Estimates, from a fitted model

Columns: ML-estimated point of fusion [K]; ML-estimated characteristic Debye temperature [K]; ML-estimated bulk modulus [GPa]; ML-estimated tensile modulus [GPa]
SrFeHIBr3 is 686, 150, 18.9, 23.2
Li3RhI6 is 713, 140, 17.4, 21.4
Al4InAs5 is 1586, 350, 71, 97
CoPd3O6 is 1261, 380, 182, 151
K2GeO3 (potassium metagermanate) is 1267, 330, 47.4, 54
Sr2WN5 is 1472, 320, 77, 95
Eu(PSi)2 is 1544, 360, 60, 106
Ba3Br2O2 is 1389, 190, 40.3, 46.7